Source of all values: a machine-learned model estimating the named method's output, not calculations or measurements. Some random noise has been added.

Based on estimated HSE06, the E$_{b}$ for neutral defects (energy released on pairing) for Br on O's site next to interstitial Ru in monoclinic HfO2 (P21/c) is estimated at -0.2 eV.
For As on O's site next to Re on Hf's site in monoclinic HfO2 (P21/c), we find the estimated HSE06 Eb (positive = bound) for neutral defects to be about 2.3 eV.
The entry for the vacancy-Nb pair (V_N–Nb_i) in β-Si3N4 (No. 176) records the estimated HSE06 E_bind for neutral defects (positive = bound) as 3.4 eV.
With exchange and correlation described by estimated HSE06, the complex binding energy (neutral pair from neutral constituents, positive = bound) for substitutional vanadium on the La site neighboring substitutional As on the La site in rhombohedral lanthanum aluminum oxide (No. 167) is about 1.48 eV.
Modelling Ta on Al's site next to interstitial Ru in theta-Al2O3 (C2/m) with estimated HSE06, one finds that the complex binding energy for neutral defects (positive = bound) is 2.2 eV.
For reference, the estimated HSE06 binding energy E$_b$ for neutral pair from neutral constituents (energy released on pairing) for a Na-for-Ga substitution adjacent to an interstitial Ru atom in GaP (gallium phosphide) is 3.3 eV.
Going by estimated HSE06, the complex binding energy (positive means attraction) for neutral defects for nitrogen replacing oxygen paired with germanium replacing tin (NO–GeSn) in α-stannous oxide should be 0.27 eV.
Entry for a defect pair of interstitial palladium and a bismuth atom occupying an aluminum lattice site in zinc-blende aluminium arsenide (F-43m, cubic): estimated HSE06 binding energy (positive if they attract) (between neutral defects) = 0.5 eV.
